Within ML-r2SCAN with HSE06's shift, amorphous Hf78Co22 oxynitride with 30% N (remark: a learned potential made the glass; this method failed a lab check) is found to have an estimated optical gap E_opt from Tauc extrapolation of 3.4 eV. glassy scandium boron tantalum potassium oxide (Sc0.39B0.27Ta0.27K0.07O1.7) was studied in ML-r2SCAN with HSE06's shift (remark: a learned potential made the glass; this method failed a lab check), where its estimated optical gap E_opt from Tauc extrapolation equals 5.1 eV. glassy silicon aluminum phosphorus oxide (Si0.51Al0.39P0.1O1.855) was studied in ML-r2SCAN with HSE06's shift (remark: a learned potential made the glass; this method failed a lab check), where its estimated optical gap E_opt from Tauc extrapolation equals 6.7 eV. glassy Si34.2Sr7.5O23.3N35 was studied in ML-r2SCAN with HSE06's shift (remark: a learned potential made the glass; this method failed a lab check), where its estimated optical gap E_opt from Tauc extrapolation equals 4.8 eV. Within ML-r2SCAN with HSE06's shift, glassy silicon magnesium boron oxide (Si0.63Mg0.25B0.12O1.69) (remark: a learned potential made the glass; this method failed a lab check) is found to have an estimated optical gap E_opt from Tauc extrapolation of 6.6 eV. Within ML-r2SCAN with HSE06's shift, glassy Si36.5Al4.1O20.2N39.2 (remark: a learned potential made the glass; this method failed a lab check) is found to have an estimated optical gap E_opt from Tauc extrapolation of 5.0 eV. glassy gallium titanium silicon oxide (Ga0.49Ti0.33Si0.18O1.755) was studied in ML-r2SCAN with HSE06's shift (remark: a learned potential made the glass; this method failed a lab check), where its estimated optical gap E_opt from Tauc extrapolation equals 4.4 eV. Within ML-r2SCAN with HSE06's shift, glassy zinc silicon oxide (Zn0.54Si0.46O1.46) (remark: a learned potential made the glass; this method failed a lab check) is found to have an estimated optical gap E_opt from Tauc extrapolation of 4.0 eV. amorphous Sb55Ge17Se28 was studied in ML-r2SCAN with HSE06's shift (remark: a learned potential made the glass; this method failed a lab check), where its estimated optical gap E_opt from Tauc extrapolation equals 0.3 eV. Within ML-r2SCAN with HSE06's shift, glassy silicon tantalum hafnium oxide (Si0.36Ta0.35Hf0.29O2.175) (remark: a learned potential made the glass; this method failed a lab check) is found to have an estimated optical gap E_opt from Tauc extrapolation of 5.1 eV. glassy Al34.5Si6.6O47.2N11.8 was studied in ML-r2SCAN with HSE06's shift (remark: a learned potential made the glass; this method failed a lab check), where its estimated optical gap E_opt from Tauc extrapolation equals 5.1 eV. Within ML-r2SCAN with HSE06's shift, glassy Si17.7Nb15.7O49.9N16.6 (remark: a learned potential made the glass; this method failed a lab check) is found to have an estimated optical gap E_opt from Tauc extrapolation of 3.5 eV. glassy Ti35.1Lu2.6O38.6N23.7 was studied in ML-r2SCAN with HSE06's shift (remark: a learned potential made the glass; this method failed a lab check), where its estimated optical gap E_opt from Tauc extrapolation equals 3.0 eV. glassy W20.7B9.8O54.9N14.6 was studied in ML-r2SCAN with HSE06's shift (remark: a learned potential made the glass; this method failed a lab check), where its estimated optical gap E_opt from Tauc extrapolation equals 3.5 eV. Within ML-r2SCAN with HSE06's shift, glassy barium lead silicon magnesium oxide (Ba0.46Pb0.24Si0.23Mg0.07O1.23) (remark: a learned potential made the glass; this method failed a lab check) is found to have an estimated optical gap E_opt from Tauc extrapolation of 3.3 eV. Within ML-r2SCAN with HSE06's shift, glassy Ag4SeS5 (remark: a learned potential made the glass; this method failed a lab check) is found to have an estimated optical gap E_opt from Tauc extrapolation of 1.1 eV. Within ML-r2SCAN with HSE06's shift, amorphous Zr40Fe33Ge27 oxide (remark: a learned potential made the glass; this method failed a lab check) is found to have an estimated optical gap E_opt from Tauc extrapolation of 4.5 eV. Within ML-r2SCAN with HSE06's shift, glassy niobium silicon tantalum oxide (Nb0.52Si0.35Ta0.13O2.325) (remark: a learned potential made the glass; this method failed a lab check) is found to have an estimated optical gap E_opt from Tauc extrapolation of 4.4 eV. glassy Si17.8B14.8Ba9.7O38.1N19.6 was studied in ML-r2SCAN with HSE06's shift (remark: a learned potential made the glass; this method failed a lab check), where its estimated optical gap E_opt from Tauc extrapolation equals 5.0 eV. Within ML-r2SCAN with HSE06's shift, glassy titanium zinc tantalum oxide (Ti0.75Zn0.21Ta0.04O1.81) (remark: a learned potential made the glass; this method failed a lab check) is found to have an estimated optical gap E_opt from Tauc extrapolation of 4.0 eV. amorphous B69Sc31 oxide was studied in ML-r2SCAN with HSE06's shift (remark: a learned potential made the glass; this method failed a lab check), where its estimated optical gap E_opt from Tauc extrapolation equals 6.2 eV. glassy Hf27.1Sc13.4O29.7N29.7 was studied in ML-r2SCAN with HSE06's shift (remark: a learned potential made the glass; this method failed a lab check), where its estimated optical gap E_opt from Tauc extrapolation equals 3.2 eV. glassy Se-Ge (27 at.% Ge, balance Se) was studied in ML-r2SCAN with HSE06's shift (remark: a learned potential made the glass; this method failed a lab check), where its estimated optical gap E_opt from Tauc extrapolation equals 1.7 eV. Within ML-r2SCAN with HSE06's shift, amorphous W11Te6Se83 (remark: a learned potential made the glass; this method failed a lab check) is found to have an estimated optical gap E_opt from Tauc extrapolation of 1.3 eV.